ML-DFT-r2SCAN predicts that amorphous SiO2/HfO2 with an oxide layer of 75% V and 25% Ba (remark: a learned potential made the glass; this method failed a lab check; the HfO2 is largely crystalline) has a ΔVt of -0.594 V. ML-r²SCAN+rVV10 with HSE06 band edges predicts that Fm-3m Ba2MgWO6(111) on Fm-3m MgSe(100) has an Ev(film) - Ev(substrate) of -2.08 eV.